{"compound": "Cs15Cr3Ni5F37", "space_group": "No. 173", "method": "ML-r²SCAN+U", "effective mass of holes [mₑ]": 41}
{"compound": "ZrSiTe contact to 1L PdS2", "method": "ML-r²SCAN+rVV10", "ideal work of separation (unrelaxed) [J/m²]": 0.27}
{"compound": "LaNi3Zn2", "space_group": "No. 191", "method": "ML-r2SCAN meta-GGA", "compression modulus [GPa]": 124}
{"compound": "β-Al1.25In0.5Ga0.25O3–β-In0.25Al0.75GaO3 heterointerface, (001) orientation, at the in-plane lattice constant of β-Al1.5In0.25Ga0.25O3", "method": "an ML model of a dielectric-dependent hybrid + SOC", "remark": "this method failed a lab check", "conduction band offset ΔEc (positive if lower in the first layer) [eV]": 0.04}
{"compound": "AgGaTeSe", "space_group": "No. 9", "system": "point defect Va_Se, at the chemical potential limit most favorable to the defect", "method": "ML-r²SCAN with HSE06 band edges", "remark": "further charges may be stable", "defect formation energy at mid-gap [eV]": 1.76}
{"compound": "Zr3C2N", "space_group": "P-3m1", "system": "(10-12) surface", "method": "ML-r2SCAN meta-GGA", "work function [eV]": 3.08}
{"compound": "β-Al0.5In0.25Ga1.25O3–β-Ga0.5Al1.5O3 heterointerface, (001) orientation, at the in-plane lattice constant of β-Ga2O3", "method": "an ML model of a dielectric-dependent hybrid + SOC", "remark": "this method failed a lab check", "conduction band offset ΔEc (positive if lower in the first layer) [eV]": 1.07}
{"compound": "AgBiW4Se14", "space_group": "No. 79", "system": "Ag–Bi antisite pair, charge: 0", "method": "ML-r2SCAN meta-GGA", "formation energy of a pair of neighbouring anti-site defects [eV]": 0.36}
{"compound": "Ba3Ga3NbHf2O14", "space_group": "No. 150", "method": "ML-r2SCAN meta-GGA", "remark": "without LO-TO splitting", "highest phonon wavenumber at q = 0 (without LO–TO splitting) [1/cm]": 797}
{"compound": "a-B49C28N23 (ρ = 3.109 g/cm³)", "method": "ML-r2SCAN meta-GGA", "remark": "a learned potential made the glass", "dielectric constant κ (static)": 11.3}
{"compound": "Al2MoF9", "space_group": "No. 164", "method": "ML-r²SCAN+U and HSE06", "static k value": 4.50}
{"compound": "Si10H12N2O6SZn", "space_group": "C2/c", "method": "ML-r²SCAN+rVV10", "shear modulus [GPa]": 9.2}